Estimates for ideal, clean interfaces

[surrogate r2SCAN+rVV10] TiSi2(001) [Cmcm]/Pd(110) [Fm-3m] interface: work per unit area to separate the interface into two free surfaces = 4.49 J m-2
[surrogate r2SCAN+rVV10] HfSi(110) [Pnma]/Nb3Te(110) [Pm-3n] interface: work per unit area to separate the interface into two free surfaces = 4.53 J m-2
[surrogate r2SCAN+rVV10] P6/mmm LaCu2(0001) on P-3m1 Sb2Te(0001): work per unit area to separate the interface into two free surfaces = 1.75 J m-2
[surrogate r2SCAN+rVV10] NiAl(110) [Pm-3m]/KMgF3(100) [Pm-3m] interface (remark: this method failed a lab check: work of separation): work per unit area to separate the interface into two free surfaces = 0.56 J m-2
[surrogate r2SCAN+rVV10] I4/m Ti4O5(100) on P42/nmc Nb4O5(101): work per unit area to separate the interface into two free surfaces = 3.01 J m-2
[surrogate r2SCAN+rVV10] MnPt(101) [P4/mmm]/Co2FeAl(100) [Fm-3m] interface: work per unit area to separate the interface into two free surfaces = 3.94 J m-2
[surrogate r2SCAN+rVV10] CaMg2Sb2(0001) [P-3m1]/MgSiAs2(110) [I-42d] interface: work per unit area to separate the interface into two free surfaces = 0.73 J m-2
[surrogate r2SCAN+rVV10] Au(110) [Fm-3m]/SrNiF6(11-20) [R-3m] interface (remark: this method failed a lab check: work of separation): work per unit area to separate the interface into two free surfaces = 1.21 J m-2
[surrogate r2SCAN+rVV10] P-3m1 Ta2C(10-10) on P4/nmm CaHBr(001) (remark: this method failed a lab check: work of separation): work per unit area to separate the interface into two free surfaces = 0.69 J m-2
[surrogate r2SCAN+rVV10] Cu3Au(111) on ThO2(110) (fluorite structure) (remark: this method failed a lab check: a work of adhesion's change between two substrates): reversible work per unit area to separate the interface into two free surfaces = 1.03 J m-2
[surrogate r2SCAN+rVV10] P-421c Pd4S(001) on Pnma GeS(001) (remark: this method failed a lab check: work of separation): work per unit area to separate the interface into two free surfaces = 1.88 J m-2
[surrogate r2SCAN+rVV10] ScAl3(110) [Pm-3m]/BaMoO3(100) [Pm-3m] interface: work per unit area to separate the interface into two free surfaces = 2.5 J m-2
[surrogate r2SCAN+rVV10] P212121 ZnO2H2(001) on P212121 GeF2(101): work per unit area to separate the interface into two free surfaces = 0.73 J m-2
[surrogate r2SCAN+rVV10] Pnnm RuP2(010) on Fm-3m KI(100): work per unit area to separate the interface into two free surfaces = 0.37 J m-2
[surrogate r2SCAN+rVV10] Ca(111)/RuB2(110) (ruthenium diboride structure) (remark: this method has passed no lab check, and failed one on pairs that react): reversible work per unit area to separate the interface into two free surfaces = 2.62 J m-2
[surrogate r2SCAN+rVV10] ScPd3(100) [Pm-3m]/IrAs3(100) [Im-3] interface (remark: this method failed a lab check: work of separation): work per unit area to separate the interface into two free surfaces = 2.55 J m-2